Predictions of a model fitted to DFT for materials that may not exist

ML-r2SCAN+rVV10 run on Tl3K2Cl5 (P2) finished: conduction-band effective mass = 0.74 mₑ